Surrogate-model predictions

Calculations on a defect pair of a potassium interstitial and an iron interstitial in diamond cubic Si with estimated DFT-HSE06 (remark: shallow levels aren't counted) yield a transition level above valence band (+2/+1) of 0.35 eV.
With surrogate DFT-HSE06, we obtain for a defect pair of a chromium interstitial and a vacancy on the carbon sublattice in 4H-CSi (remark: shallow levels aren't counted) a transition level above valence band (+2/+1) of 0.9 eV.
Calculations on a defect pair of a substitutional beryllium impurity at the yttrium site and a substitutional beryllium impurity at the yttrium site in cubic O3Y2 with ML-DFT-HSE06 (remark: shallow levels aren't counted) yield a transition level above valence band (+1/0) of 1.21 eV.
With ML-predicted DFT-HSE06, we obtain for a defect pair of interstitial oxygen and a substitutional silver impurity at the gallium site in β-Ga2O3 (remark: shallow levels aren't counted) a transition level above valence band (+1/0) of 1.13 eV.